Estimated by a model fitted to DFT

When diffusion of O-site Se via O vacancies in tetragonal O$_3$SrTi (+2 charge state) is calculated with estimated r²SCAN, the migration barrier is 1.88 eV.
When Ru diffusing interstitially in 4H-CSi (+4 charge state) is calculated with surrogate r²SCAN, the migration barrier is 3 eV.
We ran ML-HSE06 on a Li–Li defect pair (LiAl–LiAl) in α-Al$_2$O$_3$ in R$\bar{3}$c and found that its pairing energy (energy cost of separating the pair) for Li$_{\mathrm{Al}}$′ + Li$_{\mathrm{Al}}$′ ⇌ (Li$_{\mathrm{Al}}$-Li$_{\mathrm{Al}}$)′′ is 0.5 eV.
We ran ML-predicted r²SCAN on N diffusing interstitially in rutile O$_2$Sn (-1 charge state) and found that its migration barrier is 1.5 eV.
We ran ML-predicted HSE06 on an O–C defect pair (O$_{\mathrm{i}}$–C$_{\mathrm{i}}$) in AlN and found that its pairing energy (energy cost of separating the pair) for C$_{\mathrm{i}}^{••••}$ + O$_{\mathrm{i}}^{×}$ ⇌ (C$_{\mathrm{i}}$-O$_{\mathrm{i}}$)$^{••••}$ is 1.24 eV.
When a Mg–Al defect pair (MgGe–AlGe) in quartz-type GeO$_2$ is calculated with ML-estimated HSE06, the pairing energy (energy cost of separating the pair) for Al$_{\mathrm{Ge}}^{×}$ + Mg$_{\mathrm{Ge}}^{•}$ ⇌ (Al$_{\mathrm{Ge}}$-Mg$_{\mathrm{Ge}}$)$^{•}$ is 1.68 eV.
We ran estimated HSE06 on a Lu–B defect pair (LuHf–BHf) in ferroelectric orthorhombic HfO$_2$ and found that its pairing energy (energy cost of separating the pair) for B$_{\mathrm{Hf}}$′ + Lu$_{\mathrm{Hf}}$′ ⇌ (B$_{\mathrm{Hf}}$-Lu$_{\mathrm{Hf}}$)′′ is 0.14 eV.
When a Sr–P defect pair (SrZr–PO) in monoclinic O$_2$Zr in P2$_1$/c is calculated with estimated HSE06, the pairing energy (energy cost of separating the pair) for Fermi level at the conduction band minimum is -0.34 eV.
When a Sr–F defect pair (SrMg–FO) in MgO is calculated with estimated HSE06, the pairing energy (energy cost of separating the pair) for F$_{\mathrm{O}}^{•}$ + Sr$_{\mathrm{Mg}}^{×}$ ⇌ (F$_{\mathrm{O}}$-Sr$_{\mathrm{Mg}}$)$^{•}$ is 0.18 eV.
We ran estimated HSE06 on a vacancy–Na defect pair (VZn–NaZn) in SeZn and found that its pairing energy (energy cost of separating the pair) for Na$_{\mathrm{Zn}}$′ + V$_{\mathrm{Zn}}^{×}$ ⇌ (Na$_{\mathrm{Zn}}$-V$_{\mathrm{Zn}}$)′ is 0.55 eV.
We ran estimated HSE06 on Ga on O's site next to Ta on Ga's site in beta-Ga2O3 in C2/m and found that its pairing energy (energy cost of separating the pair) for neutral pair from neutral constituents is 1.79 eV.
When diffusion of In-site Ga via In vacancies in bixbyite In$_2$O$_3$ (-3 charge state) is calculated with ML-HSE06, the migration barrier is 2.03 eV.
We ran ML-predicted HSE06 on a Ni–H defect pair (Ni$_{\mathrm{i}}$–H$_{\mathrm{i}}$) in Ge and found that its pairing energy (energy cost of separating the pair) for H$_{\mathrm{i}}^{•}$ + Ni$_{\mathrm{i}}^{×}$ ⇌ (H$_{\mathrm{i}}$-Ni$_{\mathrm{i}}$)$^{•}$ is 0.31 eV.
We ran ML-estimated HSE06 on a Zr–Mg defect pair (ZrGa–MgGa) in AsGa and found that its pairing energy (energy cost of separating the pair) for Fermi level at the conduction band minimum is 0.3 eV.
We ran ML-r²SCAN on diffusion of N-site Ag via N vacancies in WC-type NTa and found that its migration barrier is 4.96 eV.
We ran ML-predicted r²SCAN on diffusion of N-site Mn via N vacancies in NTi and found that its migration barrier is 3.82 eV.
When Al on C's site next to interstitial vanadium (V, which isn't a vacancy) in C in Fd-3m is calculated with surrogate HSE06 (remark: shallow levels aren't counted), the (0/1+) charge transition level below the CBM is 2.29 eV.
When a Zn–Cd defect pair (ZnGa–CdGa) in GaN is calculated with surrogate HSE06, the pairing energy (energy cost of separating the pair) for neutral pair from neutral constituents is 0.36 eV.
We ran ML-HSE06 on diffusion of Zn-site Mo via Zn vacancies in TeZn (-2 charge state) and found that its migration barrier is 1.63 eV.
When a Si–Sb defect pair (SiO–SbTi) in rutile O$_2$Ti is calculated with surrogate HSE06, the pairing energy (energy cost of separating the pair) for Sb$_{\mathrm{Ti}}^{•}$ + Si$_{\mathrm{O}}^{••••}$ ⇌ (Sb$_{\mathrm{Ti}}$-Si$_{\mathrm{O}}$)$^{•••••}$ is 0.13 eV.
We ran ML-predicted HSE06 on In on Al's site next to interstitial C in rhombohedral LaAlO3 in R-3c and found that its pairing energy (energy cost of separating the pair) for Fermi level at the conduction band minimum is 0.24 eV.
When a H–Bi defect pair (H$_{\mathrm{i}}$–Bi$_{\mathrm{Ge}}$) in zinc-blende Si$_{0.5}$Ge$_{0.5}$ (atomically ordered alloy) is calculated with ML-estimated HSE06, the pairing energy (energy cost of separating the pair) for Bi$_{\mathrm{Ge}}^{•}$ + H$_{\mathrm{i}}$′ ⇌ (Bi$_{\mathrm{Ge}}$-H$_{\mathrm{i}}$)$^{×}$ is 0.71 eV.
We ran surrogate HSE06 on a Si–Mn defect pair (Si$_{\mathrm{i}}$–Mn$_{\mathrm{i}}$) in Si (remark: shallow levels aren't counted) and found that its (1−/0) charge transition level above the VBM is 1.13 eV.
When a H–S defect pair (H$_{\mathrm{i}}$–S$_{\mathrm{Se}}$) in 2H-Se$_2$W is calculated with ML-estimated HSE06 (remark: shallow levels aren't counted), the (0/1+) charge transition level above the VBM is 1.34 eV.
When Nb on W's site next to interstitial Ni in 2H-WS2 in P63/mmc is calculated with surrogate HSE06, the pairing energy (energy cost of separating the pair) for Nb$_{\mathrm{W}}$′ + Ni$_{\mathrm{i}}^{•}$ ⇌ (Nb$_{\mathrm{W}}$-Ni$_{\mathrm{i}}$)$^{×}$ is 0.58 eV.
We ran estimated r²SCAN on diffusion of Ni-site Ag via Ni vacancies in fluorite-type NiSi$_2$ and found that its migration barrier is 3.57 eV.
We ran estimated r²SCAN on H diffusing interstitially in OZn (-1 charge state) and found that its migration barrier is 1.02 eV.
We ran estimated HSE06 on Sn on B's site next to a vacancy of B in cubic BAs in F-43m and found that its pairing energy (energy cost of separating the pair) for neutral pair from neutral constituents is 2.32 eV.
When a Si–As defect pair (SiO–AsZr) in ordered Hf$_{0.5}$Zr$_{0.5}$O$_2$ in Pc (atomically ordered alloy) is calculated with estimated HSE06, the pairing energy (energy cost of separating the pair) for Fermi level at the host's own trapped hole's level is 0.45 eV.
We ran surrogate HSE06 on an O–As defect pair (O$_{\mathrm{i}}$–As$_{\mathrm{Y}}$) in cubic O$_3$Y$_2$ (remark: shallow levels aren't counted) and found that its (0/2+) charge transition level above the VBM is 1.48 eV.
We ran ML-predicted HSE06 on Ni migration by the interstitial mechanism in MoS2 in P63/mmc (bulk 2H, charge +1) and found that its migration barrier is 0.7 eV.
When a Mg–Li defect pair (MgBe–LiBe) in wurtzite BeO in P6$_3$mc is calculated with ML-predicted HSE06, the pairing energy (energy cost of separating the pair) for Li$_{\mathrm{Be}}^{×}$ + Mg$_{\mathrm{Be}}^{•}$ ⇌ (Li$_{\mathrm{Be}}$-Mg$_{\mathrm{Be}}$)$^{•}$ is 0.39 eV.